Surrogate-model predictions

A-type La2O3, Br on O's site next to Zn on La's site
functional: ML-HSE06
remark: shallow levels aren't counted
ε(+2/0) referenced to the valence band edge: 0.82 eV

3C-SiC, Ag at a site normally held by C in the first coordination shell of Ge on the Si sublattice
functional: estimated HSE06
remark: shallow levels aren't counted
thermodynamic charge transition level (+1/0) from the valence band: 0.88 eV

β-Ga2O3, Ta_Ga-V_O pair
functional: ML-HSE06
remark: shallow levels aren't counted
transition level above valence band (+4/+2): 2.21 eV

α-Al2O3 in R-3c, C on O's site next to Li on Al's site
functional: surrogate HSE06
remark: shallow levels aren't counted
(+6/+5) level measured from the valence band maximum: 0.05 eV